Estimates from a network trained on simulations for materials that may not exist (not calculations).

Crystal, Space group, Theory, Remark, Result
AgBe3MnS5, C2221, ML-r²SCAN, -, estimated band gap Eg 0.05 eV
"InAlSb (50% In)/In0.1875Ga0.8125As0.9375Sb0.0625 heterojunction, (001) orientation, at the in-plane lattice constant of GaAs", -, ML-HSE06 with spin–orbit coupling, this method failed a lab check, conduction-band edge of the second layer above that of the first layer -0.17 eV
SrAg2SnTe3S, P1, ML-r²SCAN+rVV10, -, hole effective mass 0.38 mₑ
Pm-3m KMgF3(100) on Fm-3m MgO(100), -, ML-r²SCAN+rVV10 with HSE06 band edges, -, valence-band edge of the film above that of the substrate -3.46 eV